Neither calculated nor measured, every value below is a machine-learned model's estimate of what the named method would find. Some random noise has been added.

Estimated DFT (r2SCAN) segregation energy (energy change on moving the dopant from inside the semiconductor to its most stable interface site) for one Hf atom in an interstitial position at the junction of CuS<sub>2</sub> and Si(001) (remark: an idealized interface): -4.15 eV.
If estimated DFT (r2SCAN) is used for C at a site normally held by Si at the interface between TiB and Si(001) (remark: an idealized interface), the resulting segregation energy per atom (most stable interface position minus a position inside the semiconductor) is -1.02 eV.
Question: For the Ti interstitial at the interface of Au<sub>3</sub>Zn (relaxed from COD 1510522) on Si(111) (remark: an idealized interface), what is the dopant segregation energy (positive if the dopant prefers the semiconductor interior to every interface site) in estimated DFT (r2SCAN)? Answer: -1.41 eV.
Within estimated DFT (r2SCAN), the interfacial dopant segregation energy for the a-SnO<sub>2</sub>/Si(001) heterointerface hosting the As-on-Si substitution (remark: an idealized interface; a learned potential made the glass) comes to about -1.0 eV.
When As substituting for Si at the Si(001) face beneath a layer of CuAl (remark: an idealized interface) is treated with estimated DFT (r2SCAN), the dopant segregation energy (positive if the dopant prefers the semiconductor interior to every interface site) is -1.2 eV.
Going by estimated DFT (r2SCAN), the segregation energy (negative when the best interface site is more stable than a site inside the semiconductor) for a substitutional As atom at the plane of contact between Lu and Si(110) (remark: an idealized interface) should be -1.78 eV.
With estimated DFT (r2SCAN), the best-site segregation energy for a single H interstitial at the boundary between Ge(111) and a film of Gd<sub>3</sub>Si<sub>5</sub> (remark: an idealized interface) is -1.9 eV.
Evaluating the solute segregation energy (energy with the dopant at its preferred interface site less that with it in the semiconductor) for substitutional S on the Si site where Ni meets SiGe(110) (remark: an idealized interface) with estimated DFT (r2SCAN) gives about -2.05 eV.
Density functional theory with estimated DFT (r2SCAN) puts the interface segregation energy for a substitutional C atom at the interface that SiGe(110) forms with Mg (remark: an idealized interface) at -0.2 eV.
We consider TiSi on Ge(111) with the Zn-on-Ge substitution at the interface (remark: an idealized interface), for which the estimated DFT (r2SCAN) segregation energy (minimum dopant energy over interface sites minus its energy within the semiconductor) is about -1.2 eV.
For a system consisting of an interstitial Ag atom placed at the Pt<sub>2</sub>Ge-on-Si(111) interface (remark: an idealized interface), the estimated DFT (r2SCAN) segregation energy (final minus initial energy as the dopant leaves the semiconductor interior for the best interface site) is -1.6 eV.
According to estimated DFT (r2SCAN), the dopant segregation energy (best interface site relative to the semiconductor interior, negative if the interface is preferred) for the Mg_Si substitutional defect at the plane of contact between ZrVSi and Si(110) (remark: an idealized interface) equals -3.0 eV.
